| Crystal | Symmetry | Case | Method | Remark | Result |
|---|---|---|---|---|---|
| a-SiN (atomic ratio Si:N = 62:38, ρ = 2.608 g/cm³) | - | - | ML-r2SCAN+rVV10 | a learned potential made the glass | Young's modulus 173 GPa |
| Fe5Al2B2 | #164 | - | ML-DFT (r2SCAN) | - | shear modulus G 85 GPa |
| interface between Co(0001) and MgWO4(010) (wolframite structure) | - | - | ML-r2SCAN+rVV10 with HSE06 band edges | - | Schottky barrier Φn 0.75 eV |
| LiMn2Al2VCr2Ge2 | #143 | - | ML-DFT (r2SCAN) | - | shear modulus G 64 GPa |
| RbY2Cu3S5 | Cmcm | (010) surface, from the bulk band edges | ML-DFT (r2SCAN) | - | IP 2.49 eV |
| KTaO3 | #99 | - | ML-DFT (r2SCAN) | - | r2SCAN electronic dielectric constant 4.34 |
| amorphous CaTiO3/MoS2 monolayer gate stack | - | - | ML-r2SCAN with hybrid band edges | a learned potential made the glass; this method failed a lab check | CBM of the insulator relative to the semiconductor 2.54 eV |
| Sn2Au4AlSi3 | P-4m2 | - | ML-DFT (r2SCAN) | - | E_form -0.04 eV per atom |
| a-SiO2/(Nd,Sc)Ox/a-HfO2 (Nd:Sc = 50:50 in the interlayer) | - | - | ML-DFT (r2SCAN) | a learned potential made the glass; this method failed a lab check; the HfO2 is largely crystalline | ΔVt -0.381 V |
| amorphous Ta56Al44 oxide | - | - | ML-r2SCAN+rVV10 | a learned potential made the glass | Young's modulus 105 GPa |
| Ni3B/ZnO(0001) | - | - | ML-DFT (r2SCAN) | - | energy per unit interface area 1.80 J/m2 |
| PbGe3O8 | #71 | point defect N_O | ML-r2SCAN with HSE06 band edges | further charges may be stable | acceptor ionization energy (0/-) 1.92 eV |
| GaAs–Al0.0625Ga0.9375As0.5P0.5 heterointerface, pseudomorphic on InP(001) | - | - | ML-HSE06 + SOC | this method failed a lab check | VBM of the first layer relative to the second layer 0.13 eV |
| Ba0.5Ca0.5HfO3/BaZrO3 on LaAl0.25Sc0.75O3(001) | - | - | an ML model of a dielectric-dependent hybrid + SOC | this method failed a lab check | CBM of the second layer relative to the first layer -0.73 eV |
| body-centered cubic Nb | - | dilute Au impurity | ML-DFT (r2SCAN) | - | heat of solution with respect to the pure elemental solute -0.66 eV |
| CuHg2TeO6 | #1 | - | ML-hybrid DFT (HSE06) | - | high-frequency dielectric constant 4.61 |